Estimated by a model fitted to DFT

Calculations on a substitutional tellurium dopant paired with a substitutional magnesium dopant in c-Si with ML-estimated hybrid DFT (HSE06) yield a binding energy (positive if they attract) (Fermi level at the valence band's top) of 1.38 eV.

With ML-predicted hybrid DFT (HSE06), we obtain for a phosphorus dopant on a gallium site paired with a calcium dopant on a gallium site in alpha-GaN a binding energy (positive if they attract) (Ca_Ga(-1) + P_Ga(+2) → Ca_Ga–P_Ga(+1)) of 1.31 eV.

Calculations on a zirconium dopant on a hafnium site paired with a lithium dopant on a hafnium site in o-HfO<sub>2</sub> (Pca2<sub>1</sub>) with ML-hybrid DFT (HSE06) yield a binding energy (positive if they attract) (between neutral defects) of 0.08 eV.

Calculations on Sb on Zr's site next to Ta on Hf's site in HfZrO4 (Pc) (an ordered alloy) with estimated hybrid DFT (HSE06) yield a binding energy (positive if they attract) (between neutral defects) of 1.37 eV.

Calculations on Cu on Al's site next to Sc on Al's site in zinc-blende AlAs (F-43m) with surrogate hybrid DFT (HSE06) yield a binding energy (positive if they attract) (Cu_Al(0) + Sc_Al(0) → Cu_Al–Sc_Al(0)) of 0.07 eV.

With surrogate hybrid DFT (HSE06), we obtain for a boron dopant on a germanium site paired with a silver dopant on a germanium site in α-quartz GeO<sub>2</sub> a binding energy (positive if they attract) (Ag_Ge(-2) + B_Ge(-1) → Ag_Ge–B_Ge(-3)) of -0.38 eV.

With surrogate hybrid DFT (HSE06), we obtain for a molybdenum dopant on a gallium site paired with a boron dopant on a gallium site in monoclinic Ga<sub>2</sub>O<sub>3</sub> a binding energy (positive if they attract) (B_Ga(0) + Mo_Ga(+3) → B_Ga–Mo_Ga(+3)) of 0.39 eV.

With ML-predicted hybrid DFT (HSE06), we obtain for Al on Ga's site next to B on Ga's site in InGaZnO4 (P2/m) (an ordered alloy) a binding energy (positive if they attract) (Fermi level at mid-gap) of 0.03 eV.

Calculations on a phosphorus dopant on a silicon site paired with a germanium dopant on a silicon site in beta-N<sub>4</sub>Si<sub>3</sub> with ML-hybrid DFT (HSE06) yield a binding energy (positive if they attract) (Ge_Si(0) + P_Si(-1) → Ge_Si–P_Si(-1)) of 0.29 eV.

With ML-predicted hybrid DFT (HSE06), we obtain for a titanium dopant on a tungsten site paired with a calcium dopant on a tungsten site in 2H-Se<sub>2</sub>W a binding energy (positive if they attract) (Ca_W(-2) + Ti_W(-1) → Ca_W–Ti_W(-3)) of -0.43 eV.

Calculations on a tungsten dopant on an yttrium site paired with a gallium dopant on an oxygen site in bixbyite O<sub>3</sub>Y<sub>2</sub> with ML-hybrid DFT (HSE06) yield a binding energy (positive if they attract) (Ga_O(+3) + W_Y(+3) → Ga_O–W_Y(+6)) of -0.99 eV.

With ML-estimated hybrid DFT (HSE06), we obtain for a gallium dopant on a silicon site paired with a beryllium dopant on a carbon site in 4H-CSi (P6<sub>3</sub>mc) a binding energy (positive if they attract) (Be_C(+1) + Ga_Si(0) → Be_C–Ga_Si(+1)) of 1.45 eV.